formula	symmetry	functional	result
C₁₄H₃₀N₈O₄Rh	P1̄	ML-r2SCAN+SOC	conduction-band spin-splitting coefficient α 0.000 eV Å
Au₂PtBa₆	P2₁/c	ML-r2SCAN	visible transmittance T_vis at a film thickness of 10 nm 54 %